| Crystal | Space group | Theory | Bulk modulus [GPa] |
|---|---|---|---|
| CaCo intermetallic | R-3m, no. 166 | ML-r²SCAN+rVV10 | 33.9 |
| DyH2I | R-3m | ML-r2SCAN | 31.6 |
| Au5TcAs12 | P1 | ML-r2SCAN | 72 |
| silver platinum telluride (AgPtTe$_{4}$) | C2/m, no. 12 | ML-r²SCAN+rVV10 | 57 |
| GaGeS | P-3m1, no. 164 | ML-r²SCAN+rVV10 | 41.7 |
| Bi$_{2}$O$_{2}$(BO$_{3}$) | Cmc2$_{1}$, no. 36 | ML-r²SCAN+rVV10 | 93 |
| lanthanum tin sulfide (La$_{4}$SnS$_{3}$) | Amm2, no. 38 | ML-r²SCAN+rVV10 | 74 |
| Zr3Ti6N4 | C2/m | ML-r²SCAN+rVV10 | 174 |